Surrogate-model predictions

estimated HSE06 predicts that Si at a site normally held by C as a nearest neighbour of Se at a site normally held by C in 4H-SiC (P63mc) has a binding energy (positive if they attract) (Se_C(0) + Si_C(0) → Se_C–Si_C(0)) of -0.02 eV.
ML-predicted HSE06 predicts that Cu at a Ga site next to Hf in place of one Ga atom in wurtzite GaN (P63mc) has a binding energy (positive if they attract) (Cu_Ga(0) + Hf_Ga(+1) → Cu_Ga–Hf_Ga(+1)) of 0.17 eV.
surrogate HSE06 predicts that a tungsten atom occupying a zirconium site beside carbon at a hafnium site in HfZrO4 (Pc) (an ordered alloy) has a charge-neutral pair binding energy of 0.63 eV.
estimated HSE06 predicts that a Zr_Al substitution beside Sc at an Al site in alpha-Al2O3 (R-3c) (remark: shallow levels aren't counted) has a transition level above valence band (0/-1) of 6.78 eV.
ML-predicted r2SCAN predicts that diffusing Mo interstitials in charge state +1 in Ga2O3 (β-phase) has a migration barrier of 0.8 eV.
ML-estimated HSE06 predicts that La on Zr's site next to interstitial C in monoclinic ZrO2 has an energy gain upon La_Zr(-1) + C_i(+1) → La_Zr–C_i(0) of 0.59 eV.
ML-predicted r2SCAN predicts that interstitial niobium diffusion in In2O3 (Ia-3) (bixbyite, charge +3) has a long-range migration barrier of 1.73 eV.
ML-estimated HSE06 predicts that a complex of a Co atom at an interstitial site and an extra, interstitial N atom in wurtzite AlN has a binding energy (positive if they attract) (Co_i(-1) + N_i(-1) → Co_i–N_i(-2)) of 2.29 eV.
ML-estimated HSE06 gives the nearest-neighbour configuration of the O_i defect and In occupying one Hf site in monoclinic HfO2 a binding energy for E_F pinned at the host's own trapped hole's level of 0.45 eV.
estimated HSE06 predicts that the first-neighbour pair formed by a single Re atom replacing Si and one Hf atom in place of a host Si atom in α-quartz SiO2 has a complex binding energy, Hf_Si(0) + Re_Si(-1) → Hf_Si–Re_Si(-1) of 0.74 eV.
surrogate HSE06 predicts that Be at a site normally held by Zn in the first coordination shell of Be occupying one In site in InGaZnO4 (P2/m) (an ordered alloy) (remark: shallow levels aren't counted) has a thermodynamic 0/-1 level above the valence band of 0.9 eV.
estimated DFT-HSE06 predicts that interstitial vanadium diffusion in cuprite dicopper oxide (Pn-3m, #224) (net charge +5) has a migration barrier of 0.96 eV.